| crystal | method | remark | W_sep [J m-2] |
|---|---|---|---|
| Ti(0001) on LiGaO2(010) (β-NaFeO2 structure) | ML-r²SCAN+rVV10 | this method failed a lab check | 3.23 |
| Cu(111) on top of C54-type TiSi₂(001) | ML-r²SCAN+rVV10 | this method failed a lab check | 3.19 |
| Ag(111) on KBr(001) (rock salt structure) | ML-r²SCAN+rVV10 | this method failed a lab check | 0.38 |
| CuZn(110) on top of RuO₂(110) | ML-r²SCAN+rVV10 | this method failed a lab check | 1.99 |
| Ag(111) on top of CaTiO₃(001) | ML-r²SCAN+rVV10 | this method failed a lab check | 0.72 |
| Y(0001) on top of MoB₂(101̄4) | ML-r²SCAN+rVV10 | this method failed a lab check | 3.74 |
| TiN(001) on top of VB(111) | ML-r²SCAN+rVV10 | this method failed a lab check | 2.51 |
| Ta(110) on top of TaN-terminated ε-TaN-type TaN(112̄1) | ML-r²SCAN+rVV10 | this method failed a lab check | 3.96 |
| TiAl(101) on top of MoN-terminated MoN(112̄0) | ML-r²SCAN+rVV10 | this method failed a lab check | 4.06 |
| Pd(001) on top of Ti₂N(110) | ML-r²SCAN+rVV10 | this method failed a lab check | 4.47 |
| Zn(0001) on top of NaF(001) | ML-r²SCAN+rVV10 | this method failed a lab check | 0.31 |
| NiAl(110) on top of La-terminated La₂SiO₅(010) | ML-r²SCAN+rVV10 | this method failed a lab check | 1.00 |
| Na(110) on top of AlN(112̄0) | ML-r²SCAN+rVV10 | this method failed a lab check | 0.71 |
| Al₃Sc(111) on top of KTaO₃(110) | ML-r²SCAN+rVV10 | this method failed a lab check | 1.15 |
| W(110) on top of ReO₃(110) | ML-r²SCAN+rVV10 | this method failed a lab check | 2.78 |
| Tl(0001) on top of Ta₂O₅(111) | ML-r²SCAN+rVV10 | this method failed a lab check | 0.45 |